# Estimates from a network trained on simulations for real and hypothetical materials (not first-principles results)

ML-r²SCAN+rVV10 with HSE06 band edges run on Au(111)/TiO2-ended SrTiO₃(001) finished: ΦBn = 0.9 eV
ML-r²SCAN+rVV10 run on amorphous Sn10Se63Te27 (remark: a learned potential made the glass) finished: E-modulus = 16 GPa
ML-DD-RSH-CAM run on Mo₄Y₂O₁₅ (P2₁/c, no. 14), interstitial hydrogen atom (remark: further charges may be stable) finished: trap level Et − Ev (0/+) = 4.7 eV
ML-r2SCAN run on amorphous HfSiO₄/crystalline Zr₃HfN₄ interface, with 2 interfacial O atoms per nm² (remark: a learned potential made the glass; this method failed a lab check) finished: effective work function = 4.1 eV
ML-r2SCAN run on Mg₂CO₄ (I4̄2d, no. 122) finished: hole effective mass mp* = 7 mₑ
ML-r2SCAN run on amorphous Al₂O₃/Hf₃Sr interface (remark: a learned potential made the glass; this method failed a lab check) finished: effective work function = 3.2 eV
ML-r²SCAN with HSE06 band edges run on Li8N2Te (I41md), Si on N's site, in the growth that favours it most (remark: further charges may be stable) finished: ΔHf (EF = E_VBM + Eg/2) = 4.3 eV
ML-r²SCANh run on Sc₂O₂Se (P6₃/mmc, no. 194) finished: clamped-ion dielectric permittivity ε(∞) = 6.0
ML-r2SCAN run on Ga₆Ca₅O₁₄ (Cmc2₁, no. 36) finished: bulk modulus B = 104 GPa
ML-r2SCAN run on rhodium, Ga at infinite dilution finished: heat of solution with respect to the pure elemental solute = -1.2 eV
ML-HSE06 + spin-orbit coupling run on AlP₀.₀₆₂₅As₀.₉₃₇₅/ZnTe₀.₁₈₇₅Se₀.₈₁₂₅ heterojunction, (001) orientation, at the in-plane lattice constant of GaAs (remark: this method failed a lab check) finished: Ec(ZnSe₀.₈₁₂₅Te₀.₁₈₇₅) - Ec(AlAs₀.₉₃₇₅P₀.₀₆₂₅) = -0.1 eV
ML-r²SCAN+D3 run on amorphous As51Sb8S41 (remark: a learned potential made the glass) finished: estimated Eg (without band tails) = 1.7 eV